Values estimated by a neural network for known or invented materials (not simulated directly).

compound & space group & method & cohesive energy with spin-orbit coupling [eV/atom] \\
\hline
SnBaRb2Te4 & I-42m & ML-r2SCAN+rVV10 & 3.17 \\
NiRu2Y3 & P-3m1 & ML-DFT-r2SCAN & 5.20 \\